A fitted model's guesses (not first-principles results).

| Compound | Theory | Remark | φBn [eV] |
|---|---|---|---|
| YSb(100)/LiRhO2(0001) | ML-r²SCAN+rVV10 with HSE06 band edges | this method failed a lab check | 1.76 |